Learned estimates of DFT results for known or invented materials.

AlWO4 [I41/a]
functional: ML-r²SCAN+U shifted to the HSE06 gap
n(0): 2.30

CeSb3S6 [P2_1/m]
functional: ML-DFT-HSE06
predicted minimum direct band gap with spin-orbit coupling: 1.44 eV

Hf5Rh6Sb [Immm]
functional: ML-DFT-r2SCAN
imaginary part of the dielectric constant due to interband transitions at 3 eV: 14.4

rubidium tetratitanate [C2/m]
functional: ML-DFT-r2SCAN
bandgap (r2SCAN, SOC not included): 3.58 eV

CaY11Si2Ni5Rh4Au2 [P3m1]
functional: ML-DFT-r2SCAN
imaginary part of the dielectric constant due to interband transitions at 0.5 eV: 68

YRhP [I4_1md]
functional: ML-DFT-r2SCAN
upper limit of the phonon spectrum: 378 1/cm

DyNiBi [F-43m], O on Bi's site, in the growth that favours it most
functional: ML-r²SCAN with HSE06 band edges
remark: further charges may be stable
energy of formation for net charge +1 with the electron chemical potential at the VBM: 4.96 eV

Pd2PtGa [Fmmm]
functional: ML-DFT-r2SCAN
ratio of absorption cross-section to particle volume for a small sphere suspended in water at wavelengths of 700 to 1350 nm: 4.40 μm²/μm³

Nd3Mn6Si2 [P-3m1]
functional: ML-DFT-r2SCAN
second-order elastic constant C44: 49.2 GPa

La9Al3Sb2 [P-3m1]
functional: ML-DFT-r2SCAN
second-order elastic constant C12: 29 GPa

interface between Cu(001) and CaO(110)
functional: ML-r²SCAN+rVV10
remark: this method failed a lab check
wetting angle: 104 °

Sc6V3RhSe3S7 [P2]
functional: ML-DFT-r2SCAN
imaginary part of the dielectric constant due to interband transitions at 2 eV: 6.59